Machine-learning estimates, not calculations

crystal	method	remark	work of separation [J m-2]
tetragonal LaCuOS(102) on cubic ScF3(110)	ML-estimated r2SCAN+rVV10	-	0.9
Cu(111)/LaGaO3(010) (orthorhombic perovskite structure)	ML-estimated r2SCAN+rVV10	this method failed a lab check: a work of adhesion's change between two substrates	2
cubic Fe(100) on cubic CoSi2(111)	ML-estimated r2SCAN+rVV10	-	3.9
tetragonal Ti5Se4(110) on C15 MgCu2(100)	ML-estimated r2SCAN+rVV10	-	1.3
Fm-3m ThGe(100) on P63/mmc MgMoN2(10-12)	ML-estimated r2SCAN+rVV10	this method failed a lab check: work of separation	2.4
L12 CuAu3(111) on perovskite GdScO3(110)	ML-estimated r2SCAN+rVV10	this method failed a lab check: work of separation	1.1
TiSi2(021) (Cmcm) on tetragonal CuInSe2(101)	ML-estimated r2SCAN+rVV10	this method failed a lab check: work of separation	1.2
cubic Ni3Ge(111) on cubic LuRh2(111)	ML-estimated r2SCAN+rVV10	-	4.1
hexagonal TiB2(0001) on tetragonal InGaSb2(100) [zincblende (110)]	ML-estimated r2SCAN+rVV10	this method failed a lab check: work of separation	2.8
tetragonal MnIr(110) on tetragonal BaNb7O9(001)	ML-estimated r2SCAN+rVV10	-	1.8
hexagonal Ta4AlC3(0001) on hexagonal Dy(10-11)	ML-estimated r2SCAN+rVV10	-	3.1
P42/mnm CoGa3(100) on F-43m ZnTe(100)	ML-estimated r2SCAN+rVV10	this method failed a lab check: work of separation	1.2
fcc Pt(111) on tetragonal MnGa(001)	ML-estimated r2SCAN+rVV10	-	5.3
tetragonal BaSrTi2O6(110) [perovskite (100)] on PuBr3-type DyCl3(001)	ML-estimated r2SCAN+rVV10	-	0.4
P2/c InTaO4(010) on P63/mmc K3As(0001)	ML-estimated r2SCAN+rVV10	-	0.8
P6/mmm YbSi2(11-21) on P63/mmc MoS2(0001)	ML-estimated r2SCAN+rVV10	this method failed a lab check: work of separation	0.9